formula  space group  theory  spectral position of the reflectivity minimum [nm]
As<sub>2</sub>Ca<sub>2</sub>Sn  I4/mmm, No. 139  ML-r2SCAN+rVV10  529